Estimates for ideal, clean interfaces

Crystal	Functional	Remark	W_sep [J/m²]
tetrairon nitride (110) [Pm-3m]/Sc3InN(100) [Pm-3m]	ML-estimated r2SCAN+rVV10	-	2.82
Fddd TiSi2(010) on Fm-3m RbH(100)	ML-estimated r2SCAN+rVV10	this method failed a lab check: work of separation	0.93
SrGa4(103) [I4/mmm]/gallium oxide (100) [C2/m]	ML-estimated r2SCAN+rVV10	this method failed a lab check: work of separation	0.61
vanadium(110)/MnP-structured platinum silicide (210) interface	ML-estimated r2SCAN+rVV10	this method has passed no lab check, and failed one on pairs that react	3.86
gadolinium tantalate (001) [P2/c]/barium antimonate (10-12) [P-31m]	ML-estimated r2SCAN+rVV10	-	1.59
scandium monosilicide (001) [Cmcm]/strontium oxide (100) [Fm-3m]	ML-estimated r2SCAN+rVV10	this method failed a lab check: work of separation	1.13
P-6m2 GaSe(0001) on P3121 AlAsO4(0001)	ML-estimated r2SCAN+rVV10	-	0.29
beryllium(0001) [P63/mmc]/cobalt aluminide (110) [Pm-3m]	ML-estimated r2SCAN+rVV10	-	3.92
Pm-3m PdCu3(110) on P42/n Nb3Si(110)	ML-estimated r2SCAN+rVV10	-	4.31
Ba3SnO(100) [Pm-3m]/sodium lutetium sulfide (10-14) [R-3m]	ML-estimated r2SCAN+rVV10	this method failed a lab check: work of separation	1.08
I4/mcm TiSb2(112) on F-43m ZnS(110)	ML-estimated r2SCAN+rVV10	this method failed a lab check: work of separation	0.97
barium triselenide (101) [P-421m]/strontium chloride (111) [Fm-3m]	ML-estimated r2SCAN+rVV10	-	0.29
platinum(111)/C-ended tungsten carbide-structured tungsten carbide (0001) interface	ML-estimated r2SCAN+rVV10	this method has passed no lab check, and failed one on pairs that react	4.65
lead(001)/CuAl2-structured dinickel boride (112) interface	ML-estimated r2SCAN+rVV10	this method has passed no lab check, and failed one on pairs that react	2.18
P63/mmc C(0001) on Pnma IrSi(011)	ML-estimated r2SCAN+rVV10	-	0.4
zirconia(210) [Pca21]/calcium carbonate (10-11) [R-3c]	ML-estimated r2SCAN+rVV10	-	1.57